Neural-network predictions (not calculations)

monoclinic HfO2 [P2_1/c, #14], aluminum at the hafnium position by an ML model of the study of a defect (r²SCAN, against HSE06's band edges, with one trapped carrier's self-interaction removed) (remark: further charges may be stable) → ΔEf of the defect at midgap under optimal growth conditions for its formation 1.12 eV
cubic LaPd3(110) with a cubic ZrC(100) overlayer, coincidence cell 4 by ML-r²SCAN+rVV10 (remark: this method failed a lab check) → work of separation W_sep 2.52 J/m2
monoclinic Cs2DyF5 [Pm, #6] by ML-r²SCAN+rVV10 → formation energy per atom -3.77 eV atom⁻¹
melt-quenched amorphous Zr72W17Fe11 by ML-r2SCAN (remark: a learned potential made the glass) → formation energy per atom (E_form) 0.17 eV atom⁻¹
orthorhombic Rb2BeSiS4 [Fddd, #70], (011) surface by ML-r2SCAN → surface energy γ 0.16 J/m2
triclinic CoMn7Ge8 [P-1, #2] by ML-r2SCAN → incompressibility 91 GPa
hexagonal Sc2BeB2C [P-6m2, #187] by ML-r2SCAN → incompressibility 182 GPa
tetragonal Sc2HfN2S2 [I4_1/acd, #142] by ML-r2SCAN → rigidity modulus 76 GPa